Estimates for ideal, clean interfaces

ML-r²SCAN+rVV10 predicts that the iridium (001)–palladium monosilicide (011) (MnP structure) interface (remark: this method has passed no lab check, and failed one on pairs that react) has a work of interfacial separation per unit area of 4.43 J/m2.
ML-r²SCAN+rVV10 gives silver (110) on cubic gallium nitride (110) (remark: this method failed a lab check: work of separation) an interface separation energy of 1.28 J/m2.
ML-r²SCAN+rVV10 gives P4/mmm Sr2Nb5O9(001) on P-3m1 ThCu2P2(0001) (remark: this method failed a lab check: work of separation) an interface separation energy of 1.27 J/m2.
ML-r²SCAN+rVV10 gives zirconium monosulfide (001) on rhodium (111) an interface separation energy of 2.55 J/m2.
ML-r²SCAN+rVV10 predicts that Ca(001) on AlN(10−10) (wurtzite structure) (remark: this method failed its lab check) has a work of interfacial separation per unit area of 1.74 J/m2.
ML-r²SCAN+rVV10 predicts that I4/mcm Pt3Ge(112) on Fd-3m ZnAl2O4(110) (remark: this method failed a lab check: work of separation) has an interface separation energy of 1.46 J/m2.
ML-r²SCAN+rVV10 predicts that titanium trialuminide (112) on YCu₅ (101̄0) has an interface separation energy of 2.73 J/m2.
ML-r²SCAN+rVV10 predicts that the CuPd (110)–aluminum nitride (112̄0) (wurtzite structure) interface (remark: this method failed its lab check) has a work of interfacial separation per unit area of 2.2 J/m2.
ML-r²SCAN+rVV10 predicts that Ni₃Sn₄ (001) on HoTl (110) has an interface separation energy of 2.17 J/m2.
ML-r²SCAN+rVV10 gives molybdenum (110) on zinc (0001) an interface separation energy of 3.11 J/m2.
ML-r²SCAN+rVV10 predicts that holmium arsenide (100) on niobium arsenide (001) has an interface separation energy of 2.42 J/m2.
ML-r²SCAN+rVV10 predicts that thorium(IV) phosphide (110) on strontium sulfide (100) has an interface separation energy of 0.77 J/m2.
ML-r²SCAN+rVV10 gives LuIr₂ (111) on radium (110) an interface separation energy of 2.42 J/m2.
ML-r²SCAN+rVV10 predicts that the hafnium (0001)–molybdenum monoboride (112) (α-MoB structure) interface (remark: this method has passed no lab check, and failed one on pairs that react) has a work of interfacial separation per unit area of 4.53 J/m2.
ML-r²SCAN+rVV10 predicts that HfIr₃ (111) on gallium fluoride (0001) (remark: this method failed a lab check: work of separation) has an interface separation energy of 2.36 J/m2.
ML-r²SCAN+rVV10 gives ScRh₃ (111) on Co₂MnGe (111) an interface separation energy of 4.4 J/m2.
ML-r²SCAN+rVV10 predicts that BaNb₄O₆ (001) on Ge₂As₂Te₅ (0001) (remark: this method failed a lab check: work of separation) has an interface separation energy of 0.72 J/m2.
ML-r²SCAN+rVV10 gives copper niobium selenide (100) on strontium peroxide (001) an interface separation energy of 0.57 J/m2.
ML-r²SCAN+rVV10 predicts that scandium trialuminide (110) on YPd₃ (111) has an interface separation energy of 2.91 J/m2.
ML-r²SCAN+rVV10 predicts that Sr₂SnS₄ (010) on hafnium triselenide (101̄) has an interface separation energy of 0.42 J/m2.
ML-r²SCAN+rVV10 gives copper (111) on thorium (110) an interface separation energy of 2.67 J/m2.
ML-r²SCAN+rVV10 predicts that Hf₃AlN (001) on rhenium (101̄1) has an interface separation energy of 4.52 J/m2.
ML-r²SCAN+rVV10 gives boron subarsenide (011̄2) on silver selenate (001) an interface separation energy of 2.89 J/m2.
ML-r²SCAN+rVV10 gives TbHg (100) on TbMg (100) an interface separation energy of 3.07 J/m2.